# Surrogate-model predictions for possibly hypothetical materials (not calculations)

According to ML-r²SCAN+rVV10 with HSE06 band edges, a Vac(Cu) center in orthorhombic TlCu3S2 (Pbcn) (optimal growth conditions for forming the defect) (remark: further charges may be stable) has a formation energy with Fermi level in mid gap of -0.04 eV.

At the ML-r²SCAN with HSE06 band edges level, a N(S) center in monoclinic AuGaS2 (Cc) (optimal growth conditions for forming the defect) (remark: further charges may be stable) shows a formation energy with Fermi level in mid gap of 2.53 eV.

At the ML-r²SCAN with HSE06 band edges level, Se on Sn's site in Mg2SnSe4 (Pnma) (in the growth that favours it most) (remark: further charges may be stable) shows a formation energy with Fermi level in mid gap of 1.55 eV.

At the ML model of the study of a defect (r²SCAN+rVV10, against HSE06's band edges) level, P on Te's site in RaTeI (C2/m) (remark: further charges may be stable) shows a defect's formation energy in mid-gap, under the growth that favours it of 2.41 eV.

At the ML model of the study of a defect (r²SCAN, against HSE06's band edges) level, a F(O) center in monoclinic Zn2V2O7 (C2/c) (remark: further charges may be stable) shows a defect's formation energy in mid-gap, under the growth that favours it of -0.07 eV.

At the ML-r²SCAN+rVV10 with HSE06 band edges level, a Sb(Ge) center in rhombohedral GeTe (R3m) (optimal growth conditions for forming the defect) (remark: further charges may be stable) shows a formation energy with Fermi level in mid gap of 0.60 eV.

According to ML-r²SCAN with HSE06 band edges, a Vac(Dy) center in rhombohedral CaDy14SnS24 (R3) (optimal growth conditions for forming the defect) (remark: further charges may be stable) has a formation energy with Fermi level in mid gap of 2.38 eV.

At the ML model of the study of a defect (r²SCAN, against HSE06's band edges) level, a Pb(S) center in trigonal Y2O2S (P-3m1) (remark: further charges may be stable) shows a defect's formation energy in mid-gap, under the growth that favours it of 3.01 eV.

According to ML-r²SCAN with HSE06 band edges, Li on Zn's site in ZnSe (R3m) (in the growth that favours it most) (remark: further charges may be stable) has a formation energy with Fermi level in mid gap of -0.12 eV.

At the ML-r²SCAN+rVV10 with HSE06 band edges level, an O(Se) center in triclinic Ge4SeO3 (P-1) (optimal growth conditions for forming the defect) (remark: further charges may be stable) shows a formation energy with Fermi level in mid gap of 0.65 eV.

At the ML-r²SCAN+rVV10 with HSE06 band edges level, Hg vacancy in Ag14Hg2Se9 (P-1) (in the growth that favours it most) (remark: further charges may be stable) shows a formation energy with Fermi level in mid gap of 0.79 eV.

At the ML-r²SCAN with HSE06 band edges level, a Si(Hg) center in tetragonal ordered Hg0.5Zn0.5SiAs2 (I-4) (optimal growth conditions for forming the defect) (remark: further charges may be stable) shows a formation energy with Fermi level in mid gap of 1.34 eV.

According to ML-r²SCAN with HSE06 band edges, O on P's site in MgSiP2 (I-42d) (in the growth that favours it most) (remark: further charges may be stable) has a formation energy with Fermi level in mid gap of 2.17 eV.

At the ML-r²SCAN with HSE06 band edges level, a Sb(Sn) center in monoclinic Sn(SeO3)2 (P2_1/c) (optimal growth conditions for forming the defect) (remark: further charges may be stable) shows a formation energy with Fermi level in mid gap of -0.05 eV.

At the ML model of the study of a defect (r²SCAN, against HSE06's band edges, with one trapped carrier's self-interaction removed) level, a Li(Cd) center in orthorhombic Cd4OS3 (Pmn2_1) (remark: further charges may be stable) shows a defect's formation energy in mid-gap, under the growth that favours it of 1.53 eV.

At the ML-r²SCAN+rVV10 with HSE06 band edges level, a Li(Hg) center in monoclinic Cd2HgGeTe2Se2 (C2) (optimal growth conditions for forming the defect) (remark: further charges may be stable) shows a formation energy with Fermi level in mid gap of 0.24 eV.